Estimated by a model fitted to DFT

When a Lu (10-11)/MgAg (110) junction is calculated with surrogate r2SCAN+rVV10, the work of separation (WoS) is 2.28 J/m².
When a CuInTe2 (103)/ZrS2 (0001) junction is calculated with surrogate r2SCAN+rVV10, the work of separation (WoS) is 0.28 J/m².
We ran surrogate r2SCAN+rVV10 on a Ru (0001) coating on PdSi (011) (MnP structure) (remark: this method has passed no lab check, and failed one on pairs that react) and found that its interfacial cleavage energy is 3.87 J/m².
We ran surrogate r2SCAN+rVV10 on a ZnTe (111)B/PbSe (111) junction and found that its work of separation (WoS) is 0.69 J/m².
We ran surrogate r2SCAN+rVV10 on a TaNi3 (010)/HoHg (100) junction and found that its work of separation (WoS) is 3.9 J/m².
We ran surrogate r2SCAN+rVV10 on an YF3 (010)/SiB3 (010) junction and found that its work of separation (WoS) is 0.58 J/m².
We ran surrogate r2SCAN+rVV10 on Pnma BaCl2(100) on P42/mnm SnO2(110) and found that its work of separation (WoS) is 0.85 J/m².
We ran surrogate r2SCAN+rVV10 on a TaO2 (100)/V6C5 (0001) junction and found that its work of separation (WoS) is 3.82 J/m².
When F-43m ScNiBi(100) on C2/c Li3TaO4(001) is calculated with surrogate r2SCAN+rVV10, the work of separation (WoS) is 1.16 J/m².
When Fm-3m TbAs(100) on I4/mcm Hf2Ge(211) is calculated with surrogate r2SCAN+rVV10, the work of separation (WoS) is 1.83 J/m².
When a RuB2 (001)/MgTe (10-10) junction is calculated with surrogate r2SCAN+rVV10 (remark: this method failed a lab check: work of separation), the work of separation (WoS) is 1.65 J/m².
When a Cd (0001) coating on MoSi2 (101) (molybdenum disilicide structure) is calculated with surrogate r2SCAN+rVV10 (remark: this method has passed no lab check, and failed one on pairs that react), the interfacial cleavage energy is 1.5 J/m².
We ran surrogate r2SCAN+rVV10 on a TiIr3 (110)/TlBiTe2 (10-14) junction (remark: this method failed a lab check: work of separation) and found that its work of separation (WoS) is 2.73 J/m².
When a LaGa2 (0001)/Li (111) junction is calculated with surrogate r2SCAN+rVV10, the work of separation (WoS) is 2.19 J/m².
When a Hf5Te4 (110)/Mo (110) junction is calculated with surrogate r2SCAN+rVV10, the work of separation (WoS) is 2.54 J/m².
When an Ag2ZnSiS4 (010)/K2Se3 (110) junction is calculated with surrogate r2SCAN+rVV10, the work of separation (WoS) is 0.58 J/m².
We ran surrogate r2SCAN+rVV10 on a TaB2 (0001)/YGe (001) junction and found that its work of separation (WoS) is 3.06 J/m².
When P63/mmc C(0001) on Pm-3m TiRu(100) is calculated with surrogate r2SCAN+rVV10, the work of separation (WoS) is 2.18 J/m².
When an Ag (001) coating on In2O3 (01−12) (corundum structure) is calculated with surrogate r2SCAN+rVV10 (remark: this method failed a lab check: a work of adhesion's change between two substrates), the interfacial cleavage energy is 1.29 J/m².
When a Ta2Si (112)/Ni3Si (111) junction is calculated with surrogate r2SCAN+rVV10, the work of separation (WoS) is 4.57 J/m².
We ran surrogate r2SCAN+rVV10 on a NdCd (100)/Na (110) junction and found that its work of separation (WoS) is 0.85 J/m².
When a FeP2 (001)/BiGaO3 (001) junction is calculated with surrogate r2SCAN+rVV10, the work of separation (WoS) is 1.45 J/m².
When a Po (100)/Ag2O (110) junction is calculated with surrogate r2SCAN+rVV10 (remark: this method failed a lab check: work of separation), the work of separation (WoS) is 1.1 J/m².
When I4/mmm ZrH2(112) on Fm-3m Co2MnSi(110) is calculated with surrogate r2SCAN+rVV10, the work of separation (WoS) is 2.8 J/m².